Every entry in this file is a machine-learned estimate of what the listed functional would return, not a calculated or measured result. Some random noise has been added.

With exchange and correlation described by surrogate r2SCAN+rVV10, the separation energy per unit area (after relaxation, impurity kept on the side that minimizes the energy) for Cr(110) on rhombohedral oxyfluoride-type YOF(0001) with F at a coverage of 0.81 ML between them (remark: this method failed a lab check: a work of adhesion's change between two substrates) is 0.6 J/m².
Our surrogate r2SCAN+rVV10 estimate of the work of separation (relaxed separated slabs minus the joined interface, per unit area, with the impurity on its preferred side) for the interface between CuPd(110) and rutile-type IrO2(100) containing F at a dose of 5.9e14 cm^-2 (remark: this method has passed no lab check, and failed one on pairs that react) is 2.52 J/m².
If surrogate r2SCAN is used for the Al3Sc(111)-on-Zr-ended aluminium diboride-type ZrB2(0001) interface carrying 1.2e15 B atoms per square centimetre (remark: not checked against measurements), the resulting relaxed work of separation (impurity left on the energetically preferred surface) is about 3.3 J/m².
Density functional theory with surrogate r2SCAN+rVV10 puts the interfacial work of separation for B-ended TaB2(0001) (aluminium diboride structure) coated with Cu(001), with Cl impurities at 9.8e14 cm⁻² at the boundary (remark: this method has passed no lab check, and failed one on pairs that react) at about 0.48 J/m².
Using surrogate r2SCAN, we find that the impurity-modified work of separation for Mo(110) bonded to SrO-ended cubic perovskite-type SrTiO3(001) with a sheet density of 4.9e14 Mn atoms per cm² in between (remark: not checked against measurements) is 1.93 J/m².
Turning to Rh(111)/CaCO3(10-14) (calcite structure) with an amount of C equivalent to 2/3 ML between film and substrate (remark: this method failed a lab check: a work of adhesion's change between two substrates), the surrogate r2SCAN+rVV10 separation energy per unit area (after relaxation, impurity kept on the side that minimizes the energy) amounts to about 0.2 J/m².
For the work of adhesion (energy per area to part the interface into relaxed surfaces, leaving the impurity where the energy is lower) of a layer of Ag(111) on a substrate of ZrO2-ended BaZrO3(001) (cubic perovskite structure) with C at a dose of 4.5e14 cm^-2 sandwiched between them (remark: not checked against measurements), surrogate r2SCAN yields 0.45 J/m².
Estimated relaxed separation work (lower of the values for leaving the impurity on the film or on the substrate) for the Al(001)/Mo2C(110) (ζ-Fe2N structure) stack with 1.0e15 atoms/cm² of N between the layers (remark: this method has passed no lab check, and failed one on pairs that react) (surrogate r2SCAN+rVV10): 2.7 J/m².
